A fitted model's guesses for possibly hypothetical materials (not simulated directly):

At the ML-r2SCAN level, amorphous Ni–Ge–P (34 at.% Ni, 34 at.% Ge and 32 at.% P) (remark: a learned potential made the glass) shows an energy of formation ΔE_f of -0.03 eV atom⁻¹. According to ML-r2SCAN+rVV10, amorphous SiNbAlOx (Si:Nb:Al = 62:32:6) (remark: a learned potential made the glass) has an energy of formation ΔE_f of -2.92 eV atom⁻¹. At the ML-r2SCAN+rVV10 level, amorphous SiYAlOx (Si:Y:Al = 45:43:12) (remark: a learned potential made the glass) shows an energy of formation ΔE_f of -3.40 eV atom⁻¹. At the ML-r2SCAN+rVV10 level, amorphous HfSiMgTiOx (Hf:Si:Mg:Ti = 46:30:16:8) (remark: a learned potential made the glass) shows an energy of formation ΔE_f of -3.35 eV atom⁻¹. According to ML-r2SCAN+rVV10, amorphous YSiGeOx (Y:Si:Ge = 68:28:4) (remark: a learned potential made the glass) has an energy of formation ΔE_f of -3.55 eV atom⁻¹. At the ML-r2SCAN+rVV10 level, amorphous zinc boron gallium oxide (B/(Zn+B+Ga) = 0.12, Ga/(Zn+B+Ga) = 0.08) (remark: a learned potential made the glass) shows an energy of formation ΔE_f of -1.73 eV atom⁻¹. At the ML-r2SCAN+rVV10 level, amorphous AlBSiZrOx (Al:B:Si:Zr = 41:29:21:9) (remark: a learned potential made the glass) shows an energy of formation ΔE_f of -2.98 eV atom⁻¹. At the ML-r2SCAN+rVV10 level, amorphous SnZnMgOx (Sn:Zn:Mg = 63:22:15) (remark: a learned potential made the glass) shows an energy of formation ΔE_f of -1.87 eV atom⁻¹. At the ML-r2SCAN level, amorphous Co47Fe46B7 (remark: a learned potential made the glass) shows an energy of formation ΔE_f of 0.06 eV atom⁻¹. According to ML-r2SCAN, amorphous Ir–W–Pt (48 at.% Ir, 47 at.% W and 5 at.% Pt) (remark: a learned potential made the glass) has an energy of formation ΔE_f of 0.04 eV atom⁻¹. According to ML-r2SCAN+rVV10, amorphous silicon lanthanum oxide (La/(Si+La) = 0.15) (remark: a learned potential made the glass) has an energy of formation ΔE_f of -3.09 eV atom⁻¹. At the ML-r2SCAN+rVV10 level, amorphous As–Sb–Se (19 at.% As, 26 at.% Sb and 55 at.% Se) (remark: a learned potential made the glass) shows an energy of formation ΔE_f of -0.10 eV atom⁻¹. According to ML-r2SCAN+rVV10, amorphous Si41Te46Se13 (remark: a learned potential made the glass) has an energy of formation ΔE_f of -0.04 eV atom⁻¹. At the ML-r2SCAN+rVV10 level, amorphous SiBC (atomic ratio Si:B:C = 19:33:48, 2.708 g/cc) (remark: a learned potential made the glass) shows an energy of formation ΔE_f of 0.24 eV atom⁻¹. At the ML-r2SCAN level, amorphous W–Zr–N (51 at.% W, 29 at.% Zr and 20 at.% N) (remark: a learned potential made the glass) shows an energy of formation ΔE_f of -0.24 eV atom⁻¹. At the ML-r2SCAN+rVV10 level, amorphous HfLaZnOx (Hf:La:Zn = 61:24:15) (remark: a learned potential made the glass) shows an energy of formation ΔE_f of -3.52 eV atom⁻¹.